Estimates for ideal, clean interfaces

At the ML-r²SCAN+rVV10 level, Re(0001)/Si$_3$N$_4$(10$\bar{1}$0) (β-silicon nitride type) (remark: this method failed its lab check) shows an ideal work of separation of 2.7 J/m^2.
According to ML-r²SCAN+rVV10, Pm-3m BaSnO3(110) on F-43m GaAs(100) has an ideal work of separation of 1.02 J/m^2.
According to ML-r²SCAN+rVV10, trigonal Co$_2$AlSi$_2$(0001) on an orthorhombic Nb$_3$B$_4$(001) substrate has an ideal work of separation of 4.39 J/m^2.
According to ML-r²SCAN+rVV10, tetragonal MgSiAs$_2$(110) on a monoclinic PaOBr$_3$(10$\bar{1}$) substrate has an ideal work of separation of 0.4 J/m^2.